Within ML-r²SCAN+rVV10, Cu2CdP8 (P1) (at 300 kelvin) is found to have a lattice thermal conductivity without isotope scattering of 1.84 W/(m K).
Within ML-HSE06+SOC, GaSb/GaAs0.5Sb0.5 grown on Al0.125Ga0.875Sb(001) (remark: this method failed a lab check) is found to have a valence band offset of the first layer with respect to the second layer of 0.08 eV.
Within ML-r2SCAN, the (111) facet of Y2Th2O7 (Cm) is found to have a surface formation energy of 0.93 J m-2.
Within ML-HSE06+SOC, In0.5Ga0.5As0.9375P0.0625/In0.5625Al0.4375P grown on InAs(001) (remark: this method failed a lab check) is found to have a valence band offset of the first layer with respect to the second layer of 0.45 eV.
The (110) facet of Sr5Ta4O15 (C2) (from the bulk band edges) was studied in ML-r2SCAN, where its IP equals 5.81 eV.
BiCuS2(001) grown on MgO(100) was studied in ML-r²SCAN+rVV10 with HSE06 band edges, where its valence band offset of the film with respect to the substrate equals 0.65 eV.
SrYSi4N7 (P6_3mc) was studied in ML-r2SCAN (remark: without LO-TO splitting), where its highest optical phonon frequency at Γ equals 1077 cm^-1.
Na and Li on each other's sites in Na2LiAg3Sb2 (P-1) (charge: 0) was studied in ML-r2SCAN, where its close anti-site pair energy equals 0.21 eV.
1L-BiOI in contact with Pt(100) was studied in ML-r²SCAN+rVV10 with HSE06 band edges (remark: this method failed a lab check), where its Schottky barrier to the conduction band equals -0.25 eV.
Within ML-r2SCAN, a dilute Au solute in Ta (Im-3m) is found to have a ΔH_sol (elemental solute reference) of -0.37 eV.
1L-α-In2Se3 (octahedral In down) in contact with Ir(111) was studied in ML-r²SCAN+rVV10 with HSE06 band edges (remark: this method failed a lab check), where its Schottky barrier to the conduction band equals -0.28 eV.
Within ML-HSE06, Rb3Li4GdCl10 (I-43m) is found to have a predicted bandgap of 6.08 eV.